At the ML-r2SCAN level, La3Ca8Ni [R3m, no. 160] shows a wavelength of the reflectance dip of 495 nm. According to ML-r2SCAN+rVV10, BaLa3Ag4As8 [P2/c, no. 13] has a wavelength of the reflectance dip of 536 nm. According to ML-r2SCAN, Pd4In3 [R-3, no. 148] has a wavelength of the reflectance dip of 444 nm. At the ML-r2SCAN level, Y3Sn2Pt3Zn [Amm2, no. 38] shows a wavelength of the reflectance dip of 488 nm. At the ML-r2SCAN level, ScInCu2Pt [Cmmm] shows a wavelength of the reflectance dip of 479 nm. According to ML-r2SCAN, ScHf2Fe5B2 [Pmma, no. 51] has a wavelength of the reflectance dip of 524 nm. According to ML-r2SCAN, Mn7Cu38Ni2Sn14Au2 [P-4m2, no. 115] has a wavelength of the reflectance dip of 489 nm. According to ML-r2SCAN, Ba3Sr5Hf9P3 [P4/m, no. 83] has a wavelength of the reflectance dip of 519 nm. At the ML-r2SCAN level, Zr2NiAu [P4mm, no. 99] shows a wavelength of the reflectance dip of 665 nm. At the ML-r2SCAN level, Pd4Zn3 [R-3] shows a wavelength of the reflectance dip of 490 nm. According to ML-r2SCAN, BaMgAgIn2 [Imm2, no. 44] has a wavelength of the reflectance dip of 516 nm. According to ML-r2SCAN, Ba2InZrO6 [P4/mmm, no. 123] has a wavelength of the reflectance dip of 627 nm. According to ML-r2SCAN+rVV10, TiMn3Bi2S9 [R-3m, no. 166] has a wavelength of the reflectance dip of 551 nm. At the ML-r2SCAN level, Ca3Mg7Zn4 [C2/m, no. 12] shows a wavelength of the reflectance dip of 481 nm. According to ML-r2SCAN, La2NiPt3Ga2 [P3m1, no. 156] has a wavelength of the reflectance dip of 514 nm. At the ML-r2SCAN level, EuAuSb2 [P63/mcm, no. 193] shows a wavelength of the reflectance dip of 554 nm. According to ML-r2SCAN, Ca2Be2In3Sn [Cm, no. 8] has a wavelength of the reflectance dip of 592 nm. At the ML-r2SCAN level, La3Ni8Pd [R3m, no. 160] shows a wavelength of the reflectance dip of 479 nm. According to ML-r2SCAN, La6RuRh2Ni [I4mm] has a wavelength of the reflectance dip of 502 nm. According to ML-r2SCAN, Y5RhPd2 [Pbam, no. 55] has a wavelength of the reflectance dip of 423 nm. According to ML-r2SCAN, Ca2Cu3ZnGe4 [P-4m2, no. 115] has a wavelength of the reflectance dip of 518 nm. At the ML-r2SCAN level, Rh2Pt6Zn [P42/mnm, no. 136] shows a wavelength of the reflectance dip of 474 nm. According to ML-r2SCAN, Ga2Pt3RhSi4 [P2, no. 3] has a wavelength of the reflectance dip of 614 nm. According to ML-r2SCAN, BaCd2In2 [P63/mmc, no. 194] has a wavelength of the reflectance dip of 510 nm. At the ML-r2SCAN+rVV10 level, Pt2SbS6 [C2/m] shows a wavelength of the reflectance dip of 616 nm. According to ML-r2SCAN, MgIn4Ga [Pmmm] has a wavelength of the reflectance dip of 572 nm. At the ML-r2SCAN level, NbPSe [I4/m] shows a wavelength of the reflectance dip of 566 nm. According to ML-r2SCAN, PbLa2O2 [I4/mmm] has a wavelength of the reflectance dip of 606 nm. At the ML-r2SCAN level, Y8Al2CuPd2 [P31m, no. 157] shows a wavelength of the reflectance dip of 456 nm. According to ML-r2SCAN, La4Pt5Al2 [P2/m] has a wavelength of the reflectance dip of 451 nm. According to ML-r2SCAN, Th3PdSi3 [C2/m, no. 12] has a wavelength of the reflectance dip of 590 nm. According to ML-r2SCAN, Si2NbRu5B2 [P4/mbm, no. 127] has a wavelength of the reflectance dip of 535 nm.